Estimates for ideal, clean interfaces

Compound, Theory, Remark, W_sep [J m⁻²]
Mo2B(101) [I4/mcm]/K2SO4(001) [Pnma], surrogate r2SCAN+rVV10, this method failed a lab check: work of separation, 0.73